Calculated results with some random noise added

approximate HSE06 run on θ-Al2O3 (C2/m), interstitial H finished: E_CBM - E(+1/-1) = 2 eV
approximate HSE06 run on ferroelectric orthorhombic hafnium dioxide, complex of a Mg atom occupying a Hf lattice site and a La atom occupying a Hf lattice site (remark: the host may rearrange around La_Hf–Mg_Hf(+1)) finished: E_CBM - E(+1/0) = 5.51 eV
approximate HSE06 run on hexagonal boron nitride, complex of antisite N on the B sublattice and a Mg atom occupying a B lattice site finished: E_CBM - E(0/-1) = 1.9 eV
approximate HSE06 run on cubic aluminium arsenide, complex of a Te atom occupying an As lattice site and a Si atom occupying an Al lattice site finished: E_CBM - E(+2/0) = 0.85 eV
approximate HSE06 run on zinc-blende GaP (F-43m), Cd on Ga's site next to Mg on Ga's site finished: E_CBM - E(-1/-2) = 1.29 eV